Machine-learning estimates, not calculations

tetragonal LuPO$_{4}$(100) covered by trigonal SnSe$_{2}$(0001)
functional: ML-estimated r2SCAN+rVV10
work per unit area to separate the interface into two free surfaces: 0.26 J m⁻²

rhombohedral Sb(0001) covered by cubic Bi$_{2}$Ru$_{2}$O$_{7}$(111)
functional: ML-estimated r2SCAN+rVV10
work per unit area to separate the interface into two free surfaces: 0.79 J m⁻²

F-43m TiPtGe(100) on Pa-3 PtAs2(100)
functional: ML-estimated r2SCAN+rVV10
work per unit area to separate the interface into two free surfaces: 2.49 J m⁻²

cubic Cs$_{2}$TeBr$_{6}$(111) covered by trigonal PtSe$_{2}$(0001)
functional: ML-estimated r2SCAN+rVV10
remark: this method failed a lab check: work of separation
work per unit area to separate the interface into two free surfaces: 0.28 J m⁻²

C2/m Sr2Ru3O10(100) on Im-3m W(110)
functional: ML-estimated r2SCAN+rVV10
work per unit area to separate the interface into two free surfaces: 3.23 J m⁻²

cubic Mo$_{3}$Ga(110) covered by hexagonal Ru(10$\bar{1}$0)
functional: ML-estimated r2SCAN+rVV10
work per unit area to separate the interface into two free surfaces: 5.46 J m⁻²

P42/mnm Ti2N(110) on Pmmn Ag3Sn(100)
functional: ML-estimated r2SCAN+rVV10
work per unit area to separate the interface into two free surfaces: 3.06 J m⁻²

cubic CaF$_{2}$(111) covered by trigonal CaMg$_{2}$N$_{2}$(0001)
functional: ML-estimated r2SCAN+rVV10
work per unit area to separate the interface into two free surfaces: 0.44 J m⁻²